Estimates for ideal, clean interfaces

R-3 CaPtF6(01-12) on P63mc GaN(11-20)
functional: ML-predicted r2SCAN+rVV10
work of separation: 0.91 J/m^2

hexagonal WS<sub>2</sub> (0001) on top of monoclinic LaTaO<sub>4</sub> (001)
functional: ML-predicted r2SCAN+rVV10
work of separation: 0.42 J/m^2